* Sr₂NbN₃ (Cmc2₁), Vac_{N} migration, ion charge: -3, path: the easiest: ML-r2SCAN on a learned potential's paths migration barrier 1.34 eV
* Sc₂Se₃ (Pnma), Vac_{Se} migration, ion charge: -2, path: the easiest: ML-r2SCAN+rVV10 on a learned potential's paths migration barrier 1.10 eV
* Al₂SiO₅ (Cc), Vac_{O} migration, ion charge: 2, path: the easiest: ML-HSE06 on a learned potential's paths migration barrier 1.42 eV
* K₂Nb₄WO₉ (P4mm), migration of the oxygen interstitial, path: the easiest: ML-r2SCAN on a learned potential's paths migration barrier 0.87 eV
* BiZn₂O₂(AsO₄) (Pnma), migration of the zinc interstitial, ion charge: 2, path: the easiest: ML-HSE06 on a learned potential's paths migration barrier 0.60 eV
* LaMg₂Ge₉ (R3̄m), Vac_{Ge} migration, path: the easiest: ML-r2SCAN on a learned potential's paths migration barrier 0.36 eV
* SnHf₇N₈ (Fm3̄m), Vac_{N} migration, path: the easiest: ML-r2SCAN on a learned potential's paths migration barrier 2.60 eV
* MnPd6Al (P4/mmm), Mn migration by the vacancy mechanism, path: the easiest: ML-r2SCAN on a learned potential's paths migration barrier 1.47 eV
* Ir₃Ag (Pm3̄m), Vac_{Ir} migration, path: the easiest: ML-r2SCAN on a learned potential's paths migration barrier 1.94 eV
* Nb₂CTeSe (P321), Vac_{C} migration, path: the easiest: ML-r2SCAN on a learned potential's paths migration barrier 2.55 eV
* Ba₃Sc₂O₅Se (P1̄), migration of the barium interstitial, ion charge: 2, path: the easiest: ML-r2SCAN on a learned potential's paths migration barrier 0.36 eV
* ScSb3Te6 (R-3m), Te migration by the vacancy mechanism, charge: -2, path: the easiest: ML-HSE06 on a learned potential's paths migration barrier 1.30 eV
* YNb₂O₅N (P1), migration of the yttrium interstitial, ion charge: 2, path: the easiest: ML-r2SCAN on a learned potential's paths migration barrier 2.11 eV
* Cu3Al2 (P4132), Cu migration by the vacancy mechanism, path: the easiest: ML-r2SCAN on a learned potential's paths migration barrier 0.88 eV
* Ce₃Fe₁₄C₉N₈ (C2), Vac_{N} migration, path: the easiest: ML-r2SCAN on a learned potential's paths migration barrier 1.87 eV
* LiBa₄Ag₃ (Pmm2), migration of the silver interstitial, path: the easiest: ML-r2SCAN on a learned potential's paths migration barrier 0.29 eV
* BeSb₂ (P4₂/ncm), Vac_{Be} migration, path: the easiest: ML-HSE06 on a learned potential's paths migration barrier 1.57 eV
* Ti₃Ge (Pm3̄n), migration of the titanium interstitial, path: the easiest: ML-r2SCAN on a learned potential's paths migration barrier 0.08 eV
* FeAlO₃ (R32), Vac_{O} migration, ion charge: -2, path: the easiest: ML-HSE06 on a learned potential's paths migration barrier 1.23 eV
* KNb₃O₈ (Cmmm), Vac_{Nb} migration, ion charge: 2, path: the easiest: ML-r2SCAN on a learned potential's paths migration barrier 1.95 eV
* Ba₂Sb₆O₁₅(TeO₃)₂ (C2/m), Vac_{Ba} migration, ion charge: 2, path: the easiest: ML-r2SCAN on a learned potential's paths migration barrier 2.38 eV
* Ta₅N₆ (P6₃/mcm), Vac_{N} migration, path: the easiest: ML-r2SCAN on a learned potential's paths migration barrier 3.94 eV
* Y2S6O21 (P-1), Y migration by the interstitial mechanism, charge: 2, path: the easiest: ML-r2SCAN on a learned potential's paths migration barrier 1.98 eV
* AlSi2 (Fddd), Si migration by the vacancy mechanism, path: the easiest: ML-r2SCAN on a learned potential's paths migration barrier 0.33 eV